Estimates, from a fitted model

Columns: ML-estimated linear thermal expansion coefficient [10⁻⁶ K⁻¹]; ML-estimated bulk modulus [GPa]
W2VAlC2, 7.9, 256
CeGeO4 (I41/amd), 5.2, 165
Na12Tb3In3Ge4S23, 17.5, 35.5
As0.48P0.52 (#64), 8.6, 29.6
Al2.01TiO4.43F1.6H0.4, 7.9, 135
Er3Pt, 12.5, 68
Tb2Pd2O5, 8.9, 160
Y3In6AgS14, 11.9, 67
Ti3AlInB, 9.7, 121
MnCo1.4Fe0.6O4 (#227), 10.8, 175
Zn2InS, 17.8, 51
EuGeP3O11 (#167), 7.9, 78
Li3BeCd4AsSe9, 10.2, 43.6
VCu2, 12.5, 147
Ca2MoO5, 11.9, 71
Mg0.1Cd0.9, 30.4, 48.3
Mo0.92Ti0.08, 5.9, 253
CaPb3Br8, 29.3, 21.9
Ge3SbAs2, 13.9, 41.1
ZrPd13, 12.0, 190
Ti2BSe, 9.3, 148
LiSb5O8, 15.2, 36.3
Sb2CS, 14.8, 24.3
C2ErMo, 7.4, 204
PbAg6Te10, 17.6, 40.7
Ba3Al2Cl12, 27.7, 23.6
Li3Tl2Ag3F12, 24.4, 52
K6P4Se3O22, 29.1, 31.2
Be2Cr3, 10.0, 161
Ga1.74Pd0.26, 17.6, 79
MoSr2O5 (#12), 13.7, 69
In3BC3, 9.7, 97